# A fitted model's guesses for materials that may not exist

Calculations on Ce14Sb7Te8 (I4/mmm, #139) with ML-r2SCAN+rVV10 yield a bulk modulus of 52 GPa.